ML estimates for known or invented materials.

ML-r2SCAN+rVV10 with HSE06 band edges gives SnSe monolayer supported on RuAl (110) (remark: this method failed a lab check) an electron Schottky barrier of 0.69 eV. ML-HSE06 hybrid DFT gives the (001) facet of Li<sub>8</sub>InGa<sub>7</sub>Se<sub>14</sub>S<sub>2</sub> (C2/c) (from the bulk band edges) a VBM depth below vacuum of 6.41 eV. ML-r2SCAN meta-GGA predicts that the PbOs/amorphous Al<sub>2</sub>O<sub>3</sub> interface (remark: a learned potential made the glass) has a work of separation W<sub>sep</sub> without relaxation of 0.24 J m⁻². ML-HSE06 hybrid DFT predicts that Np<sub>2</sub>Ti<sub>4</sub>Nb<sub>3</sub>Cr<sub>3</sub>O<sub>27</sub> (P2<sub>1</sub>/c) has an electronic dielectric constant of 5.65.